AcOI (P4/nmm), at 300 K
functional: ML-r²SCAN
k$_L$ (no isotope scattering): 4.1 W m⁻¹ K⁻¹

orthorhombic Sc$_2$Ta$_3$O$_9$F$_3$ (Pnma, no. 62)
functional: ML-r²SCAN
hole effective mass: 3.4 m_0

NaNbO3 (P4/mbm), Nb vacancy, in the growth that favours it most
functional: ML-r2SCAN with HSE06 band edges
remark: further charges may be stable
defect formation energy E^f for a mid-gap Fermi level: 4.90 eV

Co(0001) in contact with WC-ended W$_2$C(110)
functional: ML-r2SCAN+rVV10
remark: this method failed a lab check
work of separation (WoS): 4.29 J m-2

film of CuSe$_2$(010) [Pnnm] on Bi$_4$Ge$_3$O$_{12}$(110) [I-43d]
functional: ML-r2SCAN+rVV10
remark: this method failed a lab check
work of interfacial separation: 0.43 J m-2

amorphous Al55Lu34Sb11 oxide
functional: ML-r²SCAN
remark: a learned potential made the glass
total dielectric constant (electronic + ionic): 11.4

crystalline Ti$_3$AlN$_4$/a-Al$_2$O$_3$
functional: ML-r²SCAN
remark: a learned potential made the glass; this method failed a lab check
Φ$_m$,eff: 3.26 eV

La$_x$Y$_{1-x}$LuO$_3$ (x = 0.5)/Ba$_x$Pb$_{1-x}$ZrO$_3$ (x = 0.5) heterostructure on a (001) Sr$_{0.5}$Pb$_{0.5}$Hf$_{0.75}$Sn$_{0.25}$O$_3$ substrate
functional: an ML model of a dielectric-dependent hybrid + spin-orbit coupling
remark: this method failed a lab check
valence band lineup (first layer measured from the second layer): -0.04 eV

monoclinic CaLa$_2$B$_{10}$S$_{19}$ (C2, no. 5), Ca diffusing interstitially, ion charge: 2, path: the easiest
functional: ML-HSE06 on a learned potential's paths
migration energy: 1.31 eV

a-Ga–Sb–B–Se (11 at.% Ga, 10 at.% Sb, 58 at.% B and 21 at.% Se)
functional: ML-r2SCAN+rVV10
remark: a learned potential made the glass
formation energy E$_f$: -0.04 eV/atom

orthorhombic CuCrTiS$_4$ (copper chromium titanium sulfide) (Ima2, no. 46), (010) face
functional: ML-r²SCAN
r²SCAN adsorption energy of Cl: -0.43 eV

amorphous Sr47B22Al20Ti11 oxide
functional: ML-r2SCAN+rVV10
remark: a learned potential made the glass
Young's modulus: 61 GPa

TiN(001) in contact with TiSi(001)
functional: ML-r2SCAN+rVV10
remark: this method failed a lab check
work of separation (WoS): 1.73 J m-2

tetragonal Sr$_3$Mg$_9$Sn$_4$Se$_8$S$_8$ (P4mm, no. 99), calculated at 300 K
functional: ML-r2SCAN+rVV10
k$_L$ (no isotope scattering): 2.21 W m⁻¹ K⁻¹

Pt$_3$Ta/a-SiO$_2$
functional: ML-r²SCAN
remark: a learned potential made the glass; this method failed a lab check
Φ$_m$,eff: 4.69 eV

monoclinic Mg$_4$As$_4$Se$_3$S$_4$ (C2/m, no. 12)
functional: ML-r2SCAN+rVV10
formation energy: -0.92 eV/atom